{"formula": "Li4PdIn3O8", "sg": "C2/m", "xc": "ML-DFT (r2SCAN)", "hole eff. mass [m₀]": 5.0}